| crystal | space group | system | theory | result |
|---|---|---|---|---|
| YRh27Ge26 | Pm-3m, no. 221 | - | ML-r²SCAN | cohesive energy 5.07 eV/atom |
| LiN3O8 | P1, no. 1 | - | ML-r²SCAN | cohesive energy 3.71 eV/atom |
| Y3AgSiSe7 | P63 | - | ML-r²SCAN shifted to the HSE06 gap | onset of direct absorption at 10 per μm 3.25 eV |
| ScMn3Te3Ir4Pd | P31m | - | ML-r²SCAN | elastic constant (C33) 173 GPa |
| RbC2N2Br3 | Pmmn | - | ML-r²SCAN+rVV10 shifted to the HSE06 gap | onset of direct absorption at 10 per μm 5.47 eV |
| ZnCd2Se2S | Cmc21 | at 300 K | ML-r²SCAN+rVV10 | frequency below which heat is carried (50%) 26.5 cm-1 |
| Y8ScMn6Al7 | P-42m, no. 111 | - | ML-r²SCAN | daylight through a 10 nm film 29.0 % |
| HfSnS3 | P63/mmc, no. 194 | - | ML-r²SCAN+rVV10 shifted to the HSE06 gap | refractive index at 589 nm (along c) 3.52 |
| Sc4Au5In | P4/mmm, no. 123 | - | ML-r²SCAN | sunlight absorbed by an opaque piece 38.8 % |
| Fe3RhS8 | C2/m, no. 12 | - | ML-r²SCAN+rVV10 | width of hyperbolic range 0.000 eV |
| BaAgIn2Si | I4mm | - | ML-r²SCAN | universal anisotropy index 0.230 |
| NaAg7Rh8Se8S8 | I4mm | - | ML-HSEsol, of the electrons alone, at long wavelengths | birefringence 0.058 |
| BaSiAgSb2 | P4/nmm, no. 129 | - | ML-r²SCAN+rVV10 | interband ε2 (1.5 eV) 10.3 |
| Cs5OIBr2 | Immm, no. 71 | - | ML-r²SCAN+rVV10 | distance to the next conduction band 0.90 eV |
| Y4Rh2Au5 | P2/m | - | ML-r²SCAN | resistivity times mean free path along best axis 16.2 ×10⁻¹⁶ Ω m² |
| TlBi12S20 | I4mm, no. 107 | - | ML-r²SCAN | density 6.51 g/cm³ |